# Predictions of a model fitted to DFT for known or invented materials (not calculations)

formula & symmetry & method & estimated electronic band gap [eV] \\
\hline
TaIr2Zn & I4/mmm & ML-r²SCAN & 0.00 \\
Al$_{4}$Pt$_{3}$Sr & P4/mmm, tetragonal & ML-r²SCAN & 0.00 \\